- BaTb2O4 in Pnma, Tb on Ba's site, in the growth that favours it most: ML-r2SCAN with HSE06 band edges (remark: further charges may be stable) formation energy with Fermi level in mid gap -0.6 eV
- Sn2SeS3 in Pm: ML-r2SCAN+rVV10 (remark: without LO-TO splitting) highest zone-center phonon frequency 331 cm⁻¹